- rhombohedral Na<sub>2</sub>AgYBr<sub>6</sub> [No. 146], (0001) facet: ML-r2SCAN+rVV10 surface energy 0.2 J/m²
- orthorhombic Fr<sub>2</sub>Se<sub>2</sub> [No. 71], (0 1 1) facet: ML-DFT (r2SCAN) surface energy 0.1 J/m²
- Ta<sub>2</sub>C (0001)/CrN (100): ML-r2SCAN+rVV10 with HSE06 band edges (remark: this method failed a lab check) electron barrier 0.3 eV
- Ge2Sn7Zn10 [I41/amd]: ML-r2SCAN+rVV10 estimated band gap 0.0 eV
- β-Ga<sub>1.5</sub>Al<sub>0.5</sub>O<sub>3</sub>/β-In<sub>0.5</sub>Al<sub>0.5</sub>GaO<sub>3</sub> heterostructure, (001) orientation, at the in-plane lattice constant of β-In<sub>0.25</sub>Ga<sub>1.75</sub>O<sub>3</sub>: an ML model of a dielectric-dependent hybrid with spin–orbit coupling (remark: this method failed a lab check) electron barrier from the first layer into the second -0.3 eV
- amorphous strontium scandium silicon oxide (Sr<sub>0.59</sub>Sc<sub>0.32</sub>Si<sub>0.09</sub>O<sub>1.25</sub>): an ML model of a learned potential density 4.1 g/cm³
- Nb4O7Cl5 [C2/m]: ML-DFT (r2SCAN) estimated band gap 0.1 eV
- cubic ScPd<sub>3</sub>Ge [No. 221]: ML-r2SCAN+rVV10 shear modulus 30 GPa
- orthorhombic Zn<sub>2</sub>SiO<sub>4</sub> [No. 74], (1 1 0) facet: ML-DFT (r2SCAN) surface energy 1.0 J/m²
- monoclinic FeTiTaO<sub>6</sub> [No. 12], (1 1 2) facet: ML-DFT (r2SCAN) surface energy 0.9 J/m²
- GaSb<sub>0.25</sub>As<sub>0.75</sub>/Al<sub>0.6875</sub>Ga<sub>0.3125</sub>P<sub>0.25</sub>Sb<sub>0.75</sub> heterostructure, (001) orientation, at the in-plane lattice constant of InP: ML-HSE06 with spin–orbit coupling (remark: this method failed a lab check) electron barrier from the first layer into the second 0.6 eV
- orthorhombic HfZrNb<sub>2</sub> [No. 35], (1 0 0) facet: ML-DFT (r2SCAN) work function 3.7 eV
- tetragonal W<sub>2</sub>Hf<sub>2</sub>PtB<sub>5</sub> [No. 107]: ML-DFT (r2SCAN) energy of formation -0.7 eV per atom
- TiN (100)/hexagonal Nb (10-11) interface, fit 3: ML-r2SCAN+rVV10 (remark: this method failed a lab check) work of separation 3.0 J/m²
- amorphous SiAlTaYON (17.2 at.% Si, 13.1 at.% Al, 4.1 at.% Ta, 3 at.% Y, 50.1 at.% O and 12.5 at.% N): an ML model of a learned potential density 3.6 g/cm³
- monoclinic MgSc<sub>5</sub>As<sub>6</sub> [No. 12], (1 0 1) facet: ML-DFT (r2SCAN) surface energy 0.8 J/m²